Machine-learning estimates, not calculations

m-ZrO2, complex of tungsten replacing a zirconium atom and a fluorine interstitial by surrogate HSE06 => binding energy evaluated at the conduction band's bottom -0.05 eV
monoclinic HfO2, single Mg atom replacing Hf directly beside K at a site normally held by Hf by estimated HSE06 => pair binding energy (K_Hf(+1) + Mg_Hf(0) → K_Hf–Mg_Hf(+1)) 1.6 eV
beta-silicon carbide, pair made of vanadium at an interstitial site and Fe at an interstitial site by ML-estimated hybrid DFT (HSE06) => binding energy E$_{b}$ (energy released on pairing) for (Fe$_\text{i}$-vanadium$_\text{i}$)$^{0}$ formed from Fe$_\text{i}^{0}$ + vanadium$_\text{i}^{0}$ 1.2 eV
Si-I, gold on the silicon site next to a copper interstitial by surrogate HSE06 => complex binding energy with E_F at mid-gap 0.76 eV
α-Al2O3, 1NN complex of Ge substituting for Al with an interstitial Li atom by estimated HSE06 => E_B (neutral) 3.67 eV
wurtzite GaN, single As atom replacing N in the first coordination shell of the Mo_Ga substitutional defect by ML-HSE06 => association energy for As_N(0) + Mo_Ga(+3) → As_N–Mo_Ga(+3) 0.36 eV